{"compound": "Ba₅Ca₅Sb₄O₄", "space_group": "Cmm2, #35", "method": "ML-r²SCAN+rVV10", "predicted direct band gap [eV]": 1.01}
{"compound": "PbZnTe₂", "space_group": "R3̄m, #166", "method": "ML-rev-vdW-DF2", "predicted direct band gap [eV]": 0.57}
{"compound": "Ba₁₃H₁₄FNSi₆", "space_group": "P1̄, #2", "method": "ML-r²SCAN+rVV10", "predicted direct band gap [eV]": 0.99}
{"compound": "Te₁₄H₃₂N₂O₈P₂", "space_group": "P1̄, #2", "method": "ML-HSE06", "predicted direct band gap [eV]": 1.92}
{"compound": "Tl₃BiCl₆", "space_group": "R3̄, #148", "method": "ML-HSE06", "predicted direct band gap [eV]": 3.92}
{"compound": "TlCa₃GaO₆", "space_group": "R3m, #160", "method": "ML-HSE06", "predicted direct band gap [eV]": 3.03}
{"compound": "CsDyMgSe₃", "space_group": "Cmcm, #63", "method": "ML-r²SCAN+rVV10", "remark": "4f levels left out", "predicted direct band gap [eV]": 2.95}
{"compound": "RbCdI₃", "space_group": "P6₃/mmc, #194", "method": "ML-HSE06", "predicted direct band gap [eV]": 3.13}
{"compound": "Li2BaSnTeSe3", "space_group": "Cm", "method": "ML-r²SCAN+rVV10", "predicted direct band gap [eV]": 1.63}
{"compound": "Ba3CoTaO7", "space_group": "Aea2", "method": "ML-r²SCAN+U", "predicted direct band gap [eV]": 1.42}
{"compound": "CaZrTeO₆", "space_group": "P3̄1c, #163", "method": "ML-HSE06", "predicted direct band gap [eV]": 4.97}
{"compound": "ordered Hf₀.₃₁₂₅Ti₀.₆₈₇₅O₂", "space_group": "I4̄m2, #119", "method": "ML-r²SCAN+rVV10", "predicted direct band gap [eV]": 2.89}
{"compound": "ordered SiTe₀.₅Se₁.₅", "space_group": "Pm, #6", "method": "ML-HSE06", "predicted direct band gap [eV]": 1.86}
{"compound": "C2F8Cl2N4NiS2", "space_group": "Cc", "method": "ML-r²SCAN+rVV10", "predicted direct band gap [eV]": 2.56}
{"compound": "Sr₂CuScO₄", "space_group": "P2₁/c, #14", "method": "ML-HSE06", "predicted direct band gap [eV]": 4.02}
{"compound": "C₁₄H₁₉N₂O₂", "space_group": "Cc, #9", "method": "ML-r²SCAN+rVV10", "predicted direct band gap [eV]": 2.57}
{"compound": "CsLi₂As", "space_group": "Pmmn, #59", "method": "ML-r²SCAN+rVV10", "predicted direct band gap [eV]": 1.13}
{"compound": "BeIn₄Al₂As₄Se₄", "space_group": "I4̄m2, #119", "method": "ML-r²SCAN+rVV10", "predicted direct band gap [eV]": 1.11}
{"compound": "RbTlIrF₆", "space_group": "P312, #149", "method": "ML-HSE06", "predicted direct band gap [eV]": 1.76}
{"compound": "Ho₆WN₆F₆", "space_group": "P2/m, #10", "method": "ML-r2SCAN", "remark": "4f levels left out", "predicted direct band gap [eV]": 2.11}
{"compound": "SrMn2Cu4NiO8", "space_group": "C2/m", "method": "ML-HSE06", "predicted direct band gap [eV]": 2.03}
{"compound": "C4F4Te2", "space_group": "P-1", "method": "ML-HSE06", "predicted direct band gap [eV]": 2.05}
{"compound": "K16Hg5Si8", "space_group": "P4/mmm", "method": "ML-HSE06", "predicted direct band gap [eV]": 0.69}
{"compound": "Tl₂ZnNb₂O₇", "space_group": "I4/mmm, #139", "method": "ML-HSE06", "predicted direct band gap [eV]": 3.19}
{"compound": "CsGe", "space_group": "P-43n", "method": "ML-r2SCAN", "predicted direct band gap [eV]": 1.64}
{"compound": "U(HAsO₃)₂", "space_group": "P3̄m1, #164", "method": "ML-HSE06", "predicted direct band gap [eV]": 3.85}
{"compound": "Co2ThTiO6", "space_group": "R3", "method": "ML-r²SCAN+U+rVV10", "predicted direct band gap [eV]": 2.94}
{"compound": "CsKRb6Br4Cl4", "space_group": "Cmmm", "method": "ML-r²SCAN+rVV10", "predicted direct band gap [eV]": 5.03}
{"compound": "C₈H₁₀N₁₄O₄", "space_group": "P1̄, #2", "method": "ML-HSE06", "predicted direct band gap [eV]": 3.32}
{"compound": "kesterite-type Ag₂ZnGeSe₄", "method": "ML-r²SCANh", "predicted direct band gap [eV]": 1.32}
{"compound": "Tl₂CrPu₃O₁₂", "space_group": "C2/m, #12", "method": "ML-r2SCAN", "predicted direct band gap [eV]": 0.68}
{"compound": "Mg₂AlSb(OH)₁₂", "space_group": "P4₂/mmc, #131", "method": "ML-r²SCAN+rVV10", "predicted direct band gap [eV]": 4.04}